Output of a DFT surrogate for real and hypothetical materials:

[ML-r2SCAN+rVV10 and r2SCAN] Li₃SnPoBiTe₃ (Amm2, no. 38): hole polaron binding = 14.4 meV
[ML-r2SCAN, against HSE06's band edges] CaB2O4 (Pnma), In on Ca's site: defect's deepest level, from the nearer band edge = 3.08 eV
[ML-r²SCAN] WRu₂Rb₄O₁₂ (R3m, no. 160): longitudinal sound speed = 3.31 km/s
[ML-r2SCAN shifted to the HSE06 gap] GaTaP₂O₁₂S (Cc, no. 9): efficiency of an ideal solar cell 0.5 μm thick by direct absorption = 0.0 %